# Surrogate-model predictions for possibly hypothetical materials

We ran ML-r2SCAN on non-crystalline Si₂₂.₉Ti₁₄.₆O₃₇.₅N₂₅ (remark: a learned potential made the glass) and found that its formation energy is -2.13 eV atom⁻¹.
We ran ML-r2SCAN on a (100) slab of cubic K₂Ca₂(SO₄)₃ and found that its ionization potential is 6.36 eV.